Estimates, from a fitted model

For each compound: ML-estimated elastic stiffness c_11 [GPa]; ML-estimated average atomic volume [Å³]; ML-estimated highest zone-centre phonon frequency [meV]; ML-estimated Hill shear modulus [gigapascals]; ML-estimated ΔH_f [eV per atom]
LaRu4Bi12: 123, 26.3, 23.3, 31, -0.14
Ni0.27Pd0.73: 226, 13.85, 30.3, 59, -0.04
Mn2Bi2S7: 73, 21.9, 46.7, 24, -0.52
BaAs2F12: 31.3, 14.84, 94.9, 10, -2.7